Machine-learning estimates, not calculations

Calculations on substitutional Pt neighboring a vanadium interstitial defect in diamond cubic Si with surrogate HSE06 (remark: shallow levels aren't counted) yield a trap level E$_t$ − E$_v$ (1+/0) of 0.62 eV.

With ML-estimated HSE06, we obtain for Sc at a site normally held by Hf with N at a site normally held by O as its nearest neighbour in monoclinic HfO2 (remark: shallow levels aren't counted) a transition level for +3/+2 relative to the VBM of 1.5 eV.